ML-r²SCAN+rVV10 gives Na2YCrSe4 [Pm] an effective mass of a hole (m*h) of 0.95 m₀.
ML-r²SCAN+rVV10 gives amorphous W56Si44 oxide (remark: a learned potential made the glass) a mass per unit volume of 4.24 g/cm3.
ML-r²SCAN+rVV10 with HSE06 band edges gives P21/m ZrSe3(001) on Cmce LaOS(201) a valence band lineup (ZrSe3 measured from LaOS) of -0.44 eV.
ML-r²SCAN predicts that a pair of Ba_La and La_Ba antisite defects in BaLaCuS3 [#63] (charge: 0) has a formation energy of a pair of neighbouring anti-site defects of 1.38 eV.